Learned estimates of DFT results for possibly hypothetical materials (not simulated directly)

Mn2CdO4 (I41/a), at 300 K by ML-r²SCAN → lattice thermal conductivity κ_pure of isotopically pure material 8.0 W/m-K
RbPrO₂ (No. 166) by ML-r2SCAN+rVV10, without spin-orbit coupling, averaged at 300 K, over all directions → ⟨m_h*⟩ 2.49 m_0
InAlN (In content 31.25%)/AlN heterojunction (substrate: Al₀.₄₃₇₅Ga₀.₅₆₂₅N(101̄0)) by ML-HSE06 with spin–orbit coupling (remark: this method failed a lab check) → conduction band lineup (AlN measured from In₀.₃₁₂₅Al₀.₆₈₇₅N) 1.47 eV
melt-quenched amorphous In<sub>0.65</sub>Zn<sub>0.21</sub>Zr<sub>0.14</sub>O<sub>1.47</sub> by ML-r2SCAN+rVV10 (remark: a learned potential made the glass) → mass density (ρ) 6.44 g/cm³
CaMnGe₂O₆ (No. 15) by ML-r2SCAN+U → α_V/3 at room temperature 9.7 10⁻⁶/K
Sr₃Mg₅Ta₃V₃O₁₇ (No. 12), Sr vacancy diffusion, ion charge: 2, path: the easiest by ML-r2SCAN+U on a learned potential's paths → migration barrier 2.41 eV
La2NiRu (Amm2), (100) surface by ML-RPBE → ΔE_N (RPBE) -1.01 eV
tetragonal AlInAs₂(100) [zincblende (110)] grown on zircon-type TaBO₄(100) by ML-r2SCAN+rVV10 (remark: this method failed a lab check) → ideal work of separation 1.23 J/m^2
Si/SiGe (Ge content 21.875%) heterojunction (substrate: Si₀.₁₈₇₅Ge₀.₈₁₂₅(001)) by ML-HSE06 with spin–orbit coupling (remark: this method failed a lab check) → valence band lineup (Si measured from Si₀.₇₈₁₂₅Ge₀.₂₁₈₇₅) -0.10 eV
Al3Ge (P42/n) by ML-r2SCAN+rVV10 → estimated band gap 0.00 eV
Hf₄GaC₂ (No. 194), (0001) surface plane by ML-r²SCAN → workfunction 4.67 eV
P42/nmc ZrO2(101) on P-43m Cu3TaS4(110), fit 2 by ML-r2SCAN+rVV10 with HSE06 band edges → valence band lineup (ZrO₂ measured from Cu₃TaS₄) -2.79 eV
amorphous Zn0.7Si0.3O0.95N0.24 on SiGe by ML-r2SCAN with hybrid band edges (remark: a learned potential made the glass; this method failed a lab check) → conduction band discontinuity (barrier for electrons) 0.51 eV
trititanium tetranitride (No. 62) by ML-r2SCAN+rVV10 → E_form -1.70 eV atom⁻¹
Pd₈Cu₂Bi (No. 12) by ML-r²SCAN → free-carrier plasma frequency 3.73 eV
beryllium selenide (No. 216), La at the Be position (LaBe) by ML-HSE (remark: further charges may be stable) → (0/-1) level relative to the valence band maximum 3.43 eV
Sr3MoO6 (P21/c) by ML-r²SCAN → electron effective mass 1.18 m_0
BaPdO2 (Cmcm), Ba vacancy, in the growth that favours it most by ML-r2SCAN+rVV10 with HSE06 band edges (remark: further charges may be stable) → defect formation energy at mid-gap 0.98 eV
Hf₃Ta₂Cu₃Si₆W (No. 194) by ML-r2SCAN+rVV10 → bulk modulus 188 GPa
RbCs₂Mn₄N₃S (No. 99) by ML-HSE → estimated band gap 1.18 eV
GaP₃C₂S₃N₉ (No. 19), O at the N position (ON), in the growth that favours it most by ML-r2SCAN with HSE06 band edges (remark: further charges may be stable) → defect formation energy at mid-gap 1.16 eV
BaLaIn2Bi10 (Imm2), neutral Bi vacancy, Bi-rich by ML-r²SCAN → E_form 0.18 eV
InP/SiGe (Ge content 65.625%) heterojunction (substrate: Ge(110)) by ML-HSE06 with spin–orbit coupling (remark: this method failed a lab check) → conduction band lineup (Si₀.₃₄₃₇₅Ge₀.₆₅₆₂₅ measured from InP) 0.04 eV
amorphous Al₁₁Si₆₈Y₂₁ by ML-r²SCAN (remark: a learned potential made the glass) → formation energy relative to the pure elements -0.18 eV atom⁻¹
amorphous Ge28Te63Se9 by ML-r2SCAN with HSE06's shift (remark: a learned potential made the glass; this method failed a lab check) → estimated Tauc optical gap 0.62 eV
amorphous Hf52La29Y19 oxide by ML-r2SCAN+rVV10 (remark: a learned potential made the glass) → Young's modulus of elasticity 115 GPa
CdAg (No. 166) by ML-r2SCAN+rVV10 (remark: without LO-TO splitting) → highest optical phonon frequency at Γ 150 1/cm
Zn(IO₃)(OH) (No. 9) by ML-r2SCAN+rVV10 (remark: without LO-TO splitting) → highest optical phonon frequency at Γ 3775 1/cm
KLiBi₂S₂O₂ (No. 109) by ML-HSE → ε_∞ 7.08
HoIr₂Ge₂ (No. 129) by ML-r²SCAN → bulk modulus 177 GPa
Sr₆BRu₂O₁₂ (No. 12) by ML-r²SCAN (remark: without LO-TO splitting) → highest optical phonon frequency at Γ 1058 1/cm
interface between Ga(010) and VB(101) by ML-r2SCAN+rVV10 (remark: this method failed a lab check) → ideal work of separation 2.88 J/m^2